Estimates, from a fitted model

# ML-estimated thermal conductivity k [W/(cm K)]
Na3VZn2In4Se12 0.0095
ScAgTe2 0.0100
Tl0.94Mo3Se0.1S2.9 0.0186
AgBr0.99Cl0.01 0.0090
monoclinic In2La2Yb2Ge6O21 (C2/m) 0.0340
cubic CaLiAs (F-43m) 0.051
RhBr3 0.0196
AgBaS2 0.0092
Ce2.7Dy0.3InO0.87 0.062
CrOF 0.083
ZnCa2P2 0.0309
K2Hg3S4 0.0061
Ba8P2O13 0.0132
monoclinic Ba2SeO4Cl2 (C2/c) 0.0127
Ca2.96Fe0.04Sb2Si3O12H0.28 0.0198
Eu3Si 0.0122
AlLaSr3Te2Se4 0.0058
Gd2O 0.058
LiY0.1Lu0.9F4 0.0404
Nd4Ge3O12 0.0252
NbAsO5 0.058
Pr2Li4SO8 0.0161
monoclinic Mo5K4H4S2O23 (C2) 0.0136
Tl3SbSe3 0.00318